Machine-learning estimates, not calculations

monoclinic HfO2, substitutional W on the Hf sublattice paired with a Li interstitial / ML-predicted HSE06 (remark: shallow levels aren't counted) / thermodynamic +2/+1 level above the valence band: 3.27 eV